Within ML-DFT-r2SCAN, W$_3$Ba$_5$O$_{15}$Cl [P6$_3$cm, #185] is found to have a hole effective mass of 12.0 m_e. In$_4$P$_6$O$_{21}$ [C2, #5] was studied in ML-DFT-r2SCAN, where its hole effective mass equals 12.5 m_e. BaY2CoO5 [Immm] was studied in ML-r²SCAN+U, where its hole effective mass equals 5.3 m_e. Within ML-r²SCAN+rVV10, Rb3GaTe3 [I41cd] is found to have a hole effective mass of 2.01 m_e. Within ML-r²SCAN+rVV10, Mg$_3$GeI$_8$ [R$\bar{3}$m, #166] is found to have a hole effective mass of 1.33 m_e. Within ML-DFT-r2SCAN, Sb$_7$O$_5$F$_{11}$ [C2, #5] is found to have a hole effective mass of 8.5 m_e. N13H16O4 [Pmm2] was studied in ML-r²SCAN+rVV10, where its hole effective mass equals 11.0 m_e. Within ML-DFT-r2SCAN, SnPaK$_4$O$_9$F [R3, #146] is found to have a hole effective mass of 12.1 m_e.